Estimates for ideal, clean interfaces

* Hf2Ge (211) grown on Cr (100): ML-predicted r2SCAN+rVV10 work per unit area to separate the interface into two free surfaces 3 J/m^2
* Cu2SnTe3 (121) grown on Ag (111): ML-predicted r2SCAN+rVV10 work per unit area to separate the interface into two free surfaces 1.1 J/m^2
* Pbam Ru5Si3(110) on P-6m2 LiPd(10-10): ML-predicted r2SCAN+rVV10 work per unit area to separate the interface into two free surfaces 3.7 J/m^2
* PtAl (111) grown on SrF2 (111): ML-predicted r2SCAN+rVV10 (remark: this method failed a lab check: work of separation) work per unit area to separate the interface into two free surfaces 0.8 J/m^2